Estimated by a model fitted to DFT

α-quartz SiO2, complex of fluorine substituting for oxygen and an extra, interstitial lithium atom by ML-HSE06 → defect-pair binding energy for F_O(-1) + Li_i(-1) → F_O–Li_i(-2) -0.03 eV
wurtzite GaN, Li_Ga-Ti_Ga complex by ML-estimated HSE06 → E_B (neutral) 3.07 eV
wurtzite ZnO, first-neighbour pair formed by Fe substituting for Zn and Mn on the Zn sublattice by ML-predicted HSE06 → energy lowering upon pairing, Fe_Zn(+1) + Mn_Zn(+1) → Fe_Zn–Mn_Zn(+2) -0.28 eV
baddeleyite-type HfO2, Co_i-F_i complex by estimated HSE06 → Fermi-level-dependent binding energy at the conduction band's bottom 0.21 eV
bixbyite In2O3, complex of F in place of one O atom and S on the O site by surrogate HSE06 → binding energy for F_O(+1) + S_O(0) → F_O–S_O(+1) 0.17 eV
θ-Al2O3, nearest-neighbor pair of Si substituting for Al and Ca replacing an Al atom by ML-HSE06 → binding energy of the complex formed via Ca_Al(-1) + Si_Al(+1) → Ca_Al–Si_Al(0) 0.68 eV
silicon, O interstitial beside a Mn interstitial by ML-estimated HSE06 → binding energy for E_F pinned at the valence band's top 0.62 eV
wurtzite AlN, N at a site normally held by Al paired with the Al vacancy at nearest-neighbour distance by ML-predicted HSE06 → binding energy (positive if they attract) (N_Al(0) + v_Al(-1) → N_Al–v_Al(-1)) 2.55 eV
rutile (TiO2), interstitial Fe atom next to a single B atom replacing Ti by estimated HSE06 → binding energy for B_Ti(-1) + Fe_i(+1) → B_Ti–Fe_i(0) 0.76 eV
rutile SnO2, Cl on the O sublattice and the C-on-O substitution on neighbouring sites by surrogate HSE06 → binding energy of the neutral pair 1.45 eV
hexagonal La2O3 [P-3m1], Cl on O's site next to Ta on La's site by ML-estimated HSE06 → complex binding energy, Cl_O(0) + Ta_La(0) → Cl_O–Ta_La(0) 0.9 eV
cubic diamond (C), nearest-neighbour pair of P at a site normally held by C and a single Cl interstitial by ML-HSE06 → pair binding energy at total charge +1 0.03 eV
HfZrO4 [Pc], complex of a Be_Hf substitution and C on the Hf site, an ordered alloy by ML-estimated HSE06 → reaction energy gain for Be_Hf(+1) + C_Hf(+2) → Be_Hf–C_Hf(+3) 1.42 eV
germanium, nearest-neighbor pair of a Fe interstitial and C replacing a Ge atom by ML-HSE06 → binding energy (positive if they attract) (C_Ge(0) + Fe_i(+1) → C_Ge–Fe_i(+1)) 0.1 eV
α-quartz GeO2 [P3121], S_O-Y_Ge complex by ML-predicted HSE06 → neutral binding energy 1.45 eV
rhombohedral LaAlO3, interstitial Cr atom directly beside a single P atom replacing La by estimated HSE06 → binding energy (positive if they attract) (P_La(-2) + Cr_i(0) → P_La–Cr_i(-2)) 2.61 eV